# ML estimates for real and hypothetical materials (not calculations)

ML-r2SCAN predicts that a (332)-oriented B3GaO6 surface (Ia-3) has a surface energy γ of 0.38 J/m^2.
ML-r2SCAN predicts that a (010)-oriented OsIrSbTeSeS surface (Pc) has a surface energy γ of 1.17 J/m^2.
ML-r2SCAN+rVV10 gives a (01-12)-oriented GdCsS2 surface (R-3m) a surface energy γ of 0.53 J/m^2.
ML-PBEsol predicts that the (110) surface of MgRu2As (Fm-3m) has a surface energy γ of 1.73 J/m^2.